Estimates for ideal, clean interfaces

ML-predicted r2SCAN+rVV10 run on Pm-3n W(111) on Pnma Pt2Ge3(100) finished: interfacial work of separation = 4.91 J/m²
ML-predicted r2SCAN+rVV10 run on R-3m KErTe2(10-14) on F-43m ScPtSb(110) finished: interfacial work of separation = 0.92 J/m²
ML-predicted r2SCAN+rVV10 run on Pm-3n Nb3Au(111) grown on P-3m1 HfSe2(0001) (remark: this method failed a lab check: work of separation) finished: interfacial work of separation = 1.65 J/m²
ML-predicted r2SCAN+rVV10 run on P6_3/mcm Zr5Si3(10-11) grown on Pmmn RuB2(100) finished: interfacial work of separation = 4.24 J/m²
ML-predicted r2SCAN+rVV10 run on Pnnm Pd2B(010) on Pnma BaCl2(100) (remark: this method failed a lab check: work of separation) finished: interfacial work of separation = 0.76 J/m²
ML-predicted r2SCAN+rVV10 run on P21/c Bi2O3(010) on P42/mnm TiO2(100) finished: interfacial work of separation = 0.5 J/m²
ML-predicted r2SCAN+rVV10 run on Fddd TiGe2(001) grown on Fd-3m LaNi2(111) finished: interfacial work of separation = 2.81 J/m²
ML-predicted r2SCAN+rVV10 run on Li2O(110) (antifluorite structure) covered by Pb(001) (remark: this method failed a lab check: a work of adhesion's change between two substrates) finished: interfacial work of separation = 0.46 J/m²
ML-predicted r2SCAN+rVV10 run on Im-3m Cr(100) grown on Pmmn Cu3Al(021) finished: interfacial work of separation = 2.74 J/m²
ML-predicted r2SCAN+rVV10 run on Al-terminated AlB2(0001) (aluminium diboride structure) covered by Zn(0001) (remark: this method has passed no lab check, and failed one on pairs that react) finished: interfacial work of separation = 1.29 J/m²
ML-predicted r2SCAN+rVV10 run on Im-3m Mo(100) grown on P6_3/mmc Nd(0001) finished: interfacial work of separation = 3.36 J/m²
ML-predicted r2SCAN+rVV10 run on C2/m MgV2O6(001) grown on F-43m BN(110) finished: interfacial work of separation = 1.78 J/m²
ML-predicted r2SCAN+rVV10 run on Fm-3m LaBi(100) grown on Pm-3m ScPt(110) finished: interfacial work of separation = 1.58 J/m²
ML-predicted r2SCAN+rVV10 run on Fdd2 Sr3As4(010) grown on Pnma SrCO3(001) finished: interfacial work of separation = 0.55 J/m²
ML-predicted r2SCAN+rVV10 run on Fm-3m ScB12(111) grown on Fd-3m LaNi2(111) finished: interfacial work of separation = 4.52 J/m²
ML-predicted r2SCAN+rVV10 run on Imm2 Cu2GeTe3(010) grown on P-6m2 MoP(0001) finished: interfacial work of separation = 2.75 J/m²
ML-predicted r2SCAN+rVV10 run on P6_3/mmc WB2(0001) grown on P6_3/mmc ZrNi3(10-11) finished: interfacial work of separation = 5.46 J/m²
ML-predicted r2SCAN+rVV10 run on P4/mmm BaNb4O6(001) grown on Pnma Ir2Si(010) finished: interfacial work of separation = 1.83 J/m²
ML-predicted r2SCAN+rVV10 run on I4/mmm La2BiO2(103) grown on Fm-3m Rh(100) finished: interfacial work of separation = 2.34 J/m²
ML-predicted r2SCAN+rVV10 run on Fm-3m VH2(110) grown on I222 Ag2BaSnSe4(001) (remark: this method failed a lab check: work of separation) finished: interfacial work of separation = 1.17 J/m²
ML-predicted r2SCAN+rVV10 run on P-3m1 PtSe2(0001) grown on I4/mcm Hf2Si(101) finished: interfacial work of separation = 1.8 J/m²
ML-predicted r2SCAN+rVV10 run on Fm-3m HgF2(100) grown on I-42m Cu2CdSiTe4(001) finished: interfacial work of separation = 0.65 J/m²
ML-predicted r2SCAN+rVV10 run on C2/m TaAs2(20-1) grown on P6/mmm TaB2(10-11) finished: interfacial work of separation = 1.86 J/m²
ML-predicted r2SCAN+rVV10 run on R-3m PtCoO2(0001) on Pnma Ni2Si(001) finished: interfacial work of separation = 5.74 J/m²